Calculated results with some random noise added

crystal  symmetry  case  theory  remark  result
zinc-blende indium(III) phosphide  F-43m, no. 216  Zn–Zn defect pair (ZnIn–ZnIn)  approximate DFT-HSE06  the host may rearrange around Zn_In–Zn_In(0)  association energy for neutral pair from neutral constituents (energy cost of separating the pair) 0.57 eV
4H-SiC  P63mc  Cl on C's site next to P on C's site  approximate DFT-HSE06  -  (+1/0) defect level above the top of the valence band 2.57 eV
garnet Y3Al5O12  Ia-3d, no. 230  Cl_i diffusion, +1 charge state  approximate DFT-HSE06  -  migration barrier in all three dimensions 1.06 eV
ordered Hf0.5Zr0.5O2  Pc, no. 7  Si–Ga defect pair (SiHf–GaHf), ordered alloy  approximate DFT-HSE06  some electrons of Ga_Hf–Si_Hf(-3) may be the host's own; some electrons of Si_Hf(-2) may be the host's own  association energy for (Ga_Hf–Si_Hf)′′′ from Ga_Hf′ + Si_Hf′′ (energy cost of separating the pair) 0.24 eV
alpha-quartz silicon dioxide  -  Hf–B defect pair (HfSi–BSi)  approximate DFT-HSE06  -  association energy for Fermi level at the conduction band minimum (energy cost of separating the pair) 0.1 eV
polar orthorhombic hafnia  Pca21, no. 29  Zr_i diffusion, +2 charge state, unpaired electrons: 2  approximate DFT-HSE06  The search reached its limit of time before it had tried every likely hop, so a lower path is likelier than usual; r2SCAN's barrier changed by +0.51 eV from the smaller supercell to the larger, so it may not be converged in the cell's size; If the spin changes on the way, to 0 unpaired electrons, the barrier in r2SCAN could be as low as 2.00 eV; If the spin changes on the way, to 0 unpaired electrons, the barrier in HSE06 could be as low as 2.05 eV  migration barrier within the (0 1 0) plane 2.52 eV
2H-tungsten diselenide  -  O–Nb defect pair (OSe–NbW)  approximate DFT-HSE06  -  association energy for neutral pair from neutral constituents (energy cost of separating the pair) 0.5 eV
beta-Ga2O3  C2/m  Be on Ga's site next to Li on Ga's site  approximate DFT-HSE06  -  association energy for (Be_Ga–Li_Ga)^× from Be_Ga^× + Li_Ga^× (energy cost of separating the pair) 0.48 eV
diamond cubic silicon  -  P–Au defect pair (PSi–AuSi)  approximate DFT-HSE06  -  acceptor ionization energy (0/-1) 0.35 eV
2H-molybdenum disulphide  -  Se–O defect pair (SeS–OS)  approximate DFT-HSE06  -  association energy for (O_S–Se_S)^× from O_S^× + Se_S^× (energy cost of separating the pair) 0.24 eV
cubic scandia  -  F–Al defect pair (FO–AlSc)  approximate DFT-HSE06  -  association energy for neutral pair from neutral constituents (energy cost of separating the pair) -0.13 eV
C-type yttria  -  F–Ca defect pair (FO–CaY)  approximate DFT-HSE06  a level of Ca_Y–F_O(-1) may be missing  acceptor ionization energy (0/-1) 5.15 eV
bixbyite indium(III) oxide  -  In monovacancy (VIn)  approximate DFT-HSE06  v_In(+2) can rearrange into a lower defect; the host may rearrange around v_In(+2); the host may rearrange around v_In(+1)  (+2/+1) defect level above the top of the valence band 0.66 eV
HfSiO4 (hafnium orthosilicate)  I41/amd, no. 141  Si–F defect pair (SiHf–FO)  approximate DFT-HSE06  -  (+2/+1) defect level above the top of the valence band 0.42 eV
MgO  Fm-3m  Na migration by the vacancy mechanism, rock-salt, on Mg's site, paired with a vacancy of Mg, charge -3  approximate DFT-r2SCAN  The guest and the vacancy have formal charges of one sign, so they may repel, and be kept together only by the definition  migration barrier in all three dimensions 1.78 eV
monoclinic zirconium dioxide  -  Mg–Hf defect pair (MgZr–HfZr)  approximate DFT-HSE06  the host may rearrange around Hf_Zr–Mg_Zr(+1); the host may rearrange around Mg_Zr(+1)  association energy for (Hf_Zr–Mg_Zr)^• from Hf_Zr^× + Mg_Zr^• (energy cost of separating the pair) 0.11 eV
rhombohedral yttrium oxyfluoride  R-3m, no. 166  Ni_i diffusion, +2 charge state, unpaired electrons: 2  approximate DFT-r2SCAN  In r2SCAN the search met a form with two or more host atoms on other elements' sites, 2.5 eV under the path's top  migration barrier within the (0 0 1) plane 2.56 eV
hexagonal gallium(III) nitride  -  Cd–Cd defect pair (CdGa–CdGa)  approximate DFT-HSE06  -  (-1/-2) defect level above the top of the valence band 1.37 eV
zinc-blende GaAs  F-43m  Zn on Ga's site next to a vacancy of Ga  approximate DFT-HSE06  Zn_Ga–v_Ga can rearrange into a lower defect; v_Ga can rearrange into a lower defect  association energy for (Zn_Ga–V_Ga)′′′′ from Zn_Ga′ + V_Ga′′′ (energy cost of separating the pair) -0.69 eV
InGaZnO4 (IGZO)  P2/m, no. 10  vacancy–Li defect pair (VGa–LiZn), ordered alloy  approximate DFT-HSE06  Li_Zn–v_Ga(0) can rearrange into a lower defect; the host may rearrange around Li_Zn–v_Ga(-1); Li_Zn–v_Ga can rearrange into a lower defect  acceptor ionization energy (0/-1) 1.65 eV
alpha-Al2O3  R-3c  Ca on Al's site next to Zn on Al's site  approximate DFT-HSE06  the host may rearrange around Ca_Al–Zn_Al(+2)  association energy for (Ca_Al–Zn_Al)^•• from Ca_Al^• + Zn_Al^• (energy cost of separating the pair) 0.95 eV
2H-tungsten disulphide  P63/mmc, no. 194  vacancy–vacancy defect pair (VW–VW)  approximate DFT-HSE06  v_W–v_W(-2) may not be converged  association energy for (V_W–V_W)′′ from V_W′ + V_W′ (energy cost of separating the pair) 1.72 eV
diamond-cubic Ge  Fd-3m  Ga on Ge's site next to P on Ge's site  approximate DFT-HSE06  -  association energy for Fermi level at the valence band maximum (energy cost of separating the pair) 0.47 eV
zinc-blende GaP  F-43m  Cd on Ga's site next to Zn on Ga's site  approximate DFT-HSE06  -  (-1/-2) defect level above the top of the valence band 0.37 eV